| Formula | Space group | Case | Theory | Remark | (-/0) thermodynamic transition level above the valence band edge [eV] |
|---|---|---|---|---|---|
| As3N5 | C2/c, monoclinic | point defect V_N | ML-r²SCAN with HSE06 band edges | further charges may be stable | 1.8 |
| Ba4In2Te2Se5 | P4/mbm | I on Te's site | ML-HSE06 | further charges may be stable | 2.0 |